Surrogate-model predictions

| Compound | Symmetry | Case | Theory | Remark | Result |
|---|---|---|---|---|---|
| alpha-quartz GeO2 | P3121 | first-neighbour pair formed by the S-on-O substitution and C substituting for O | ML-estimated HSE06 | - | binding energy evaluated at the conduction band's bottom 1.06 eV |
| ceria (CeO2) | - | Na in place of one Ce atom paired with a Ti_Ce substitution | estimated HSE06 | shallow levels aren't counted | thermodynamic charge transition level (0/-1) from the valence band 0.94 eV |